Estimated by a model fitted to DFT

Fm-3m Rh(111) on P-31c Ti3O(10-10) was studied in ML-predicted r²SCAN+rVV10, where its work per unit area to separate the interface into two free surfaces equals 5.02 J/m2.
Pm-3n Mo3Si(110) on Pm-3m Ni3Ge(110) was studied in ML-predicted r²SCAN+rVV10, where its work per unit area to separate the interface into two free surfaces equals 5.09 J/m2.
Within ML-predicted r²SCAN+rVV10, a VNi$_{3}$ (001) [I4/mmm]/Ca (100) [Fm$\bar{3}$m] stack is found to have a work per unit area to separate the interface into two free surfaces of 2.36 J/m2.
Fd-3m LuRh2(100) on Cmcm MgTi2O5(110) was studied in ML-predicted r²SCAN+rVV10 (remark: this method failed a lab check: work of separation), where its work per unit area to separate the interface into two free surfaces equals 2.21 J/m2.